Values estimated by a neural network for possibly hypothetical materials:

ML-r2SCAN run on NaClO3 (R3m), (11-20) surface finished: E_vac − E_VBM = 7.1 eV
ML-r2SCAN run on SmCu2Al (201) (Pnma) finished: E_surf = 1.4 J m-2
ML-r2SCAN+rVV10 run on Tm4GaS3 (100) (I4/mmm) finished: work function Φ = 3.1 eV
an ML model of the study of a defect (r2SCAN, against HSE06's band edges) run on AgCu2TaTe2S2 (P2), interstitial H (remark: further charges may be stable) finished: E_f(defect) at EF = (EV + EC)/2 for the most favorable chemical potentials = 2.0 eV